Crystal, Method, Free energy of segregation to grain boundaries [eV]
solid solution of tungsten in palladium at a temperature of 400 K, ML-r²SCAN, -0.2
solid solution of indium in tantalum at a temperature of 800 K, ML-r²SCAN, -0.3